Properties predicted by machine learning for materials that may not exist

crystal & symmetry & case & functional & remark & result \\
\hline
Rb₂MgSbI & P4/nmm & Hᵢ center & an ML model of the study of a defect (r2SCAN, against HSE06's band edges) & further charges may be stable & formation energy of the defect with the Fermi level at mid-gap, under growth conditions that favour it 1.6 eV \\
K₆Na₃GaSb₄ & P6₃/mmc & Mg_Ga center, in the growth that favours it most & ML-r2SCAN+rVV10 with HSE06 band edges & further charges may be stable & formation energy for E_F in the middle of the band gap 0.5 eV \\